## Sr5Cu6O8 (Im-3m)
ML-DFT (r2SCAN) results
estimated E_gap: 1.80 eV

## NbZrO4 (No. 14)
ML-DFT (r2SCAN) results
G: 87 GPa

## non-crystalline Zr0.91Ta0.09O2.045
ML-DFT (r2SCAN) results
remark: a learned potential made the glass
static dielectric constant ε0: 24.0

## Sc8Te (No. 189)
ML-DFT (r2SCAN) results
remark: without LO-TO splitting
highest-frequency Γ mode without LO–TO splitting: 241 1/cm

## BiKRbCs (No. 164)
ML-r2SCAN+rVV10 results
hole effective mass mh*: 2.90 mₑ

## Ag2TeSe3 (Cc)
ML-DFT (r2SCAN) results
enthalpy of formation: -0.06 eV/atom

## YPt2O6 (P-31m)
ML-hybrid DFT (HSE06) results
estimated E_gap: 0.00 eV

## K2TiSi3O9 (P63/m), at 300 K
ML-DFT (r2SCAN) results
κL (isotopically pure): 2.26 W/m·K